Throughout this document, values are a machine-learned model's estimates of what the named functional would produce, not calculations or measurements. Some random noise has been added.

Estimated r2SCAN | an extra Na atom between lattice sites at the SiGe(001) face beneath a layer of amorphous Ti0.8Si0.2O2 (remark: an idealized interface; a learned potential made the glass) | dopant segregation energy (best interface site relative to the semiconductor interior, negative if the interface is preferred) | about -3.7 eV
Within estimated HSE06, the neutral-pair binding energy for an interstitial Ag atom and a single Ag atom replacing Mo in adjacent positions in the MoS2 (P63/mmc) lattice comes to 1.27 eV.
According to estimated HSE06, the stepwise interstitial binding energy for a single Ga2V defect in Si with an interstitial Cl atom attached (remark: all defects neutral) equals about 4.4 eV.
At the estimated r2SCAN level, the segregation energy (best interface site versus semiconductor bulk, negative values favour pile-up) for an interface between NbH2 and Si(110) containing substitutional Te (remark: an idealized interface) is -2.0 eV.
